# Surrogate-model predictions for possibly hypothetical materials

Within ML-r2SCAN, K2NpF7 (C2/c) is found to have a static dielectric constant ε0 of 8.

HgGaAsCl2 (Fddd) was studied in ML-r²SCAN and r²SCAN+rVV10, where its static dielectric constant ε0 equals 10.

K16Te7IrO8F32 (Cc) was studied in ML-r²SCAN and r²SCAN+rVV10, where its static dielectric constant ε0 equals 7.

the potassium zinc vanadium oxide K2ZnV2O7 (P-42_1m) was studied in ML-r2SCAN, where its static dielectric constant ε0 equals 7.

HgGeF6 (P-1) was studied in ML-r²SCAN and r²SCAN+rVV10, where its static dielectric constant ε0 equals 8.

Within ML-r2SCAN, Mg3Nb2PoW2O16 (P-1) is found to have a static dielectric constant ε0 of 29.

the ruthenium chromium oxide Ru4Cr2O11 (P-1) was studied in ML-r2SCAN, where its static dielectric constant ε0 equals 22.

the lead iron selenide PbFe3Se7 (P2_1/m) was studied in ML-HSE06, where its static dielectric constant ε0 equals 28.

Within ML-r2SCAN, Ba3Sc2O5Br2 (I4/mmm) is found to have a static dielectric constant ε0 of 17.

Within ML-r²SCAN and r²SCAN+rVV10, the rubidium thallium telluride RbTlTe (P-1) is found to have a static dielectric constant ε0 of 12.

LaYAl2O6 (Pmn21) was studied in ML-r2SCAN, where its static dielectric constant ε0 equals 21.

PbGeF6 (R-3) was studied in ML-r2SCAN, where its static dielectric constant ε0 equals 13.

the sodium lithium manganese sulfide NaLiMnS3 (Pmn2_1) was studied in ML-r2SCAN, where its static dielectric constant ε0 equals 12.

the rubidium scandium titanium nitride RbSc3Ti2N6 (P-3m1) was studied in ML-r2SCAN, where its static dielectric constant ε0 equals 77.

the cesium copper titanium sulfide Cs2Cu2TiS4 (P4_2/mcm) was studied in ML-r²SCAN and r²SCAN+rVV10, where its static dielectric constant ε0 equals 8.

Within ML-r²SCAN and r²SCAN+rVV10, Lu2GeTe4 (C2/m) is found to have a static dielectric constant ε0 of 48.

Bi24O33(NbO4)2 (P222) was studied in ML-r2SCAN, where its static dielectric constant ε0 equals 53.

Within ML-r²SCAN+U and HSE06, the strontium molybdenum oxide Sr3MoO9 (I4_1/amd) is found to have a static dielectric constant ε0 of 11.

the manganese sulfide Mn2S2 (P-62m) was studied in ML-r²SCAN and r²SCAN+rVV10, where its static dielectric constant ε0 equals 15.

the barium zinc manganese fluoride BaZn2MnF8 (P-3m1) was studied in ML-r²SCAN+U and HSE06, where its static dielectric constant ε0 equals 12.

Within ML-r²SCAN+U and HSE06, CrVO2Br2 (Pmm2) is found to have a static dielectric constant ε0 of 8.

the calcium lead zirconium oxide Ca2PbZrO6 (P-1) was studied in ML-r2SCAN, where its static dielectric constant ε0 equals 25.

Within ML-r2SCAN, the strontium aluminum oxide Sr4Al6O13 (I-43m) is found to have a static dielectric constant ε0 of 7.

Sb2O(SeO4)2 (P41212) was studied in ML-HSE06, where its static dielectric constant ε0 equals 13.